At the ML-r2SCAN meta-GGA level, TaNbAuC (space group P-3m1) shows a ΔHf of -0.5 eV/atom. At the ML-HSE06 hybrid DFT level, NaLaP4O12 (space group Pc) shows a ΔHf of -2.6 eV/atom. According to ML-r²SCAN+U, Ba2NiMo3O12 (space group R-3m) has a ΔHf of -2.3 eV/atom. According to ML-r2SCAN meta-GGA, Sr5Ag2Cu (space group I4/mcm) has a ΔHf of -0.1 eV/atom. According to ML-r2SCAN meta-GGA, Mg5VSn3 (space group P6_3/mcm) has a ΔHf of -0.1 eV/atom. At the ML-r2SCAN meta-GGA level, La14Zn3Ni6Ir2Pt3 (space group P-6m2) shows a ΔHf of -0.6 eV/atom. According to ML-r²SCAN+rVV10, Fe7Sn (space group Fm-3m) has a ΔHf of 0.1 eV/atom. According to ML-r²SCAN+rVV10, SrCrO4 (space group Pnma) has a ΔHf of -2.6 eV/atom.